Surrogate-model predictions

| compound | space group | case | theory | result |
|---|---|---|---|---|
| wurtzite AlN | - | Ge at a site normally held by Al next to one As atom in place of a host Al atom | ML-predicted HSE06 | binding energy of the pair in charge state +1 0.15 eV |
| β-Ga2O3 | - | nearest-neighbour configuration of the Ti_Ga substitutional defect and the As-on-O substitution | surrogate HSE06 | energy released by the reaction As_O(+5) + Ti_Ga(+1) → As_O–Ti_Ga(+6) -1.35 eV |
| α-quartz GeO2 | P3121 | In substituting for Ge with Si substituting for Ge as its nearest neighbour | estimated HSE06 | binding energy (attraction positive) for In_Ge(0) + Si_Ge(0) → In_Ge–Si_Ge(0) 0.31 eV |
| ZB InP | - | Se_P-Be_i complex | ML-HSE06 | fixed-charge binding energy (q = +3) -0.86 eV |
| silicon | - | extra, interstitial Cr atom beside P in place of one Si atom | ML-predicted HSE06 | binding energy when E_F lies at the valence band's top -0.44 eV |
| polar orthorhombic HfO2 | Pca21 | complex of Hf replacing an O atom and the Hf vacancy | ML-HSE06 | charge-neutral pair binding energy 12.03 eV |
| 4H-SiC | - | vacancy left by a missing C atom adjacent to Sn substituting for Si | ML-predicted HSE06 | binding energy (positive if they attract) (between neutral defects) 1.66 eV |
| wurtzite GaN | - | Ba in place of one Ga atom paired with Be on the Ga site | ML-estimated HSE06 | binding energy (positive if they attract) (Ba_Ga(+1) + Be_Ga(0) → Ba_Ga–Be_Ga(+1)) 1.5 eV |